ML-HSE06 on a learned potential's paths predicts that vacancy-mediated calcium self-diffusion in Ca1 O10 P2 V2 (Fdd2, #43) (ion charge: 2, path: the easiest) has an activation barrier for hopping of 3.2 eV.